According to ML-r²SCAN, YScCu₂Ge₂ (10-10) (#164) has a surface energy per unit area of 1.82 J/m2.

At the ML-HSE06 level, sulfur substituting for selenium (SSe) in CuMg₂AlSe₄ (#121) (remark: further charges may be stable) shows a (+/0) donor level above the valence band of 0.01 eV.

According to ML-PBEsol, Ti₅Mn₄ (#162) has a predicted bandgap of 0.00 eV.

At the ML-r²SCAN level, Sc₈Al₂GaCuNi (#216) shows a bare plasma frequency ωpl of 1.07 eV.

At the ML-r²SCAN with HSE06's shift level, a-Zr₀.₄₂Ba₀.₃₇La₀.₂₁O₁.₅₂₅ (remark: a learned potential made the glass; this method failed a lab check) shows a predicted Tauc gap of 5.08 eV.

According to ML-HSE06 + spin-orbit coupling, AlP0.25Sb0.75/In0.1875Al0.8125As on GaSb(001) (remark: this method failed a lab check) has a valence band lineup (AlP₀.₂₅Sb₀.₇₅ measured from In₀.₁₈₇₅Al₀.₈₁₂₅As) of 0.27 eV.

At the ML-r²SCAN on a learned potential's paths level, oxygen vacancy diffusion in Y₄Ti₃O₁₂ (#2) (ion charge: -2, path: the easiest) shows a migration energy of 0.75 eV.

At the ML-r²SCAN level, Y₃Co₂Ga₄ (#12) shows a bare plasma frequency ωpl of 2.07 eV.